ML estimates for possibly hypothetical materials

[ML-r2SCAN+rVV10, quasi-harmonic to first order] AgNaFeGeTe4 [P-1]: mean linear thermal expansion coefficient at 300 K from r2SCAN = 18 ppm/K
[ML-r2SCAN, quasi-harmonic to first order] Mg2MoZr [Fm-3m]: mean linear thermal expansion coefficient at 300 K from r2SCAN = 12 ppm/K
[ML-r2SCAN, quasi-harmonic to first order] NbP [I41md]: mean linear thermal expansion coefficient at 300 K from r2SCAN = 6 ppm/K
[ML-r2SCAN+rVV10, quasi-harmonic to first order] Sc2GeTe [I-42d]: mean linear thermal expansion coefficient at 300 K from r2SCAN = 10 ppm/K
[ML-r2SCAN+rVV10] Sc6AgBi2Te3 [I4/mmm]: average linear thermal expansion coefficient at 300 K = 13 ppm/K
[ML-r2SCAN+rVV10] VTe2 [C2/m]: average linear thermal expansion coefficient at 300 K = 16 ppm/K
[ML-r2SCAN] In2Si3O9 [P63/m]: average linear thermal expansion coefficient at 300 K = 2 ppm/K
[ML-r2SCAN] MnNbAl [Fd-3m]: average linear thermal expansion coefficient at 300 K = 9 ppm/K